Estimates, from a fitted model

compound | ML-estimated band gap [eV]
BaCeTlS3 (Pnma, #62) is 2.13
Ir2Ge3Se3 is 0.74
TaCu2NO3 is 1.97
In2FeS3.59Se0.41 is 1.31
Ta3Se5I7 is 1.15
Cmcm BaCuSO is 1.50
Dy4Fe2NiRuO12 is 1.38
EuSiAg2S4 is 2.27
Ba3Ge0.85Ni0.15I2 is 1.14
BaNa2SnO4 is 3.74
GaTeCo is 0.87
ZnMoMg2S6 is 2.18
Al0.3Ga0.7AgO2 is 2.60
Sn0.1Ge0.9Se is 1.08
NaMn0.82Fe0.18PO4 is 3.91
ordered Rb1.5Cs0.5O is 2.06